Dy₂InAlTe₂S₂ (C2, monoclinic) by ML-r²SCAN -> low-frequency dielectric constant 22.1
C₁₁H₇NO₂ (P1̄, triclinic) by ML-r2SCAN+rVV10 and HSE06 -> low-frequency dielectric constant 4.22
Sm(OAg)2Br (Pnma) by ML-r²SCAN -> low-frequency dielectric constant 13.5
InS (Pnnm, orthorhombic) by ML-HSEsol -> low-frequency dielectric constant 14.0